# Approximate values from a learned model for materials that may not exist

Crystal; Space group; Case; Method; Enthalpy of dissolution of the solute from its elemental form [eV]
La; P63/mmc; dilute Ge solute; ML-r²SCAN; -1.4